Estimated by a model fitted to DFT

* sapphire (Al2O3), aluminum vacancy beside nickel replacing an aluminum atom: ML-HSE06 (remark: shallow levels aren't counted) (0/-1) level measured from the valence band maximum 1.51 eV
* bixbyite In2O3 (Ia-3), interstitial Fe atom and Nb on the In sublattice on neighbouring sites: estimated HSE06 (remark: shallow levels aren't counted) +5/+4 level relative to the VBM 0.27 eV
* zinc-blende GaAs, Sr_Ga-Mn_i complex: estimated HSE06 (remark: shallow levels aren't counted) ε(0/-1) − E_V 1.25 eV
* HfZrO4 (Pc), silicon at a hafnium site beside substitutional germanium on the zirconium sublattice, an ordered alloy: surrogate HSE06 (remark: shallow levels aren't counted) ε(+2/+1) referenced to the valence band edge 0.54 eV
* rutile SnO2 (P42/mnm), nearest-neighbor pair of silicon in place of one tin atom and iron in place of one tin atom: ML-predicted HSE06 (remark: shallow levels aren't counted) +2/+1 thermodynamic level (from VBM) 0.41 eV
* wurtzite GaN, complex of sodium replacing a gallium atom and a vacancy on the gallium site: estimated HSE06 (remark: shallow levels aren't counted) transition level above valence band (+1/0) 0.9 eV
* 2H-AlN, La occupying one Al site in the first coordination shell of a single B atom replacing Al: ML-estimated HSE06 (remark: shallow levels aren't counted) energy of the 0/-1 transition above the valence band top 5.51 eV
* HfSiO4 (I41/amd), Na on Hf's site next to interstitial Cl: estimated HSE06 (remark: shallow levels aren't counted) thermodynamic charge transition level (+2/+1) from the valence band 0.19 eV
* diamond cubic Si (Fd-3m), complex of substitutional Pd on the Si sublattice and a C interstitial: surrogate HSE06 (remark: shallow levels aren't counted) position of the +1/0 level above the VBM 0.18 eV
* diamond-cubic Ge (Fd-3m), Te at a site normally held by Ge paired with As on the Ge sublattice at nearest-neighbour distance: ML-HSE06 (remark: shallow levels aren't counted) location of ε(+3/+2) above the valence band edge 0.14 eV
* 4H-SiC, complex of the Ti_Si substitutional defect and interstitial C at nearest-neighbour separation: ML-predicted HSE06 (remark: shallow levels aren't counted) transition level above valence band (0/-1) 2.22 eV
* rhombohedral LaAlO3, O_Al-Co_i pair: estimated HSE06 (remark: shallow levels aren't counted) +2/+1 charge-state transition energy above the VBM 2.46 eV
* cubic diamond (C), nearest-neighbour configuration of the Co_i defect and the C interstitial: ML-HSE06 (remark: shallow levels aren't counted) E(+1/0) − E_VBM 2.39 eV
* beta-Ga2O3 (C2/m), Cu-on-Ga substitution with Ca occupying one Ga site as its nearest neighbour: ML-estimated HSE06 (remark: shallow levels aren't counted) (-1/-2) level measured from the valence band maximum 2.2 eV
* MgO (Fm-3m), Sc on Mg's site next to Y on Mg's site: ML-predicted HSE06 (remark: shallow levels aren't counted) location of ε(+2/+1) above the valence band edge 5.63 eV
* bixbyite Sc2O3, complex of the Mg-on-Sc substitution and Nb substituting for Sc at nearest-neighbour separation: ML-HSE06 (remark: shallow levels aren't counted) position of the 0/-1 level above the VBM 4.51 eV
* monoclinic ZrO2 (P21/c), Ba on Zr's site next to Re on Zr's site: ML-estimated HSE06 (remark: shallow levels aren't counted) ε(+1/0) referenced to the valence band edge 2.6 eV
* m-HfO2, complex of a single Li interstitial and an extra Li atom between lattice sites at nearest-neighbour separation: ML-predicted HSE06 (remark: shallow levels aren't counted) ε(+2/0) referenced to the valence band edge 4.99 eV
* InGaZnO4 (P2/m), Ge on Ga's site next to Zn on Ga's site, an ordered alloy: ML-estimated HSE06 (remark: shallow levels aren't counted) transition level above valence band (+1/0) 0.24 eV
* 2H-WS2 (P63/mmc), nearest-neighbour pair of an interstitial Co atom and the V_W defect: estimated HSE06 (remark: shallow levels aren't counted) ε(-2/-3) referenced to the valence band edge 1.49 eV
* hexagonal La2O3 (P-3m1), Ge_La-Cl_i complex: estimated HSE06 (remark: shallow levels aren't counted) location of ε(0/-2) above the valence band edge 3.63 eV
* zinc-blende BAs, extra Cr atom between lattice sites as a nearest neighbour of one Ca atom in place of a host B atom: estimated HSE06 (remark: shallow levels aren't counted) 0/-1 level relative to the VBM 1.75 eV
* CaF2 (Fm-3m), nearest-neighbor pair of interstitial Co and O replacing a F atom: surrogate HSE06 (remark: shallow levels aren't counted) location of ε(-1/-2) above the valence band edge 8.81 eV
* zinc-blende SiGe, 1NN complex of a single N atom replacing Si with a vacancy on the Si sublattice, an ordered alloy: ML-predicted HSE06 (remark: shallow levels aren't counted) transition level above valence band (-1/-2) 0.87 eV
* tetragonal SrTiO3, Mn_Ti-Ta_Sr pair: ML-estimated HSE06 (remark: shallow levels aren't counted) +1/0 level relative to the VBM 2.84 eV
* anatase TiO2, Cl substituting for O as a nearest neighbour of a single F interstitial: surrogate HSE06 (remark: shallow levels aren't counted) (+2/0) level measured from the valence band maximum 1.42 eV
* 2H-WSe2 (P63/mmc), complex of a single Zr atom replacing W and a single Ba atom replacing W at nearest-neighbour separation: ML-estimated HSE06 (remark: shallow levels aren't counted) ε(-2/-3) above the valence band maximum 1.3 eV
* orthorhombic Si2N2O, Ga_Si-P_O pair: ML-estimated HSE06 (remark: shallow levels aren't counted) +1/0 charge-state transition energy above the VBM 1.68 eV
* α-quartz SiO2, nearest-neighbor pair of S in place of one O atom and a Ca_Si substitution: ML-estimated HSE06 (remark: shallow levels aren't counted) transition level above valence band (0/-1) 3.86 eV
* cubic BN, 1NN complex of In on the B sublattice with the C-on-N substitution: ML-estimated HSE06 (remark: shallow levels aren't counted) (0/-1) level measured from the valence band maximum 1.95 eV
* zircon, ZrSiO4, Ba on Zr's site next to Ti on Zr's site: surrogate HSE06 (remark: shallow levels aren't counted) location of ε(+1/0) above the valence band edge 0.39 eV
* Cu2O (Pn-3m), Ga on Cu's site next to interstitial C: ML-estimated HSE06 (remark: shallow levels aren't counted) +1/0 ionization level above the VBM 0.73 eV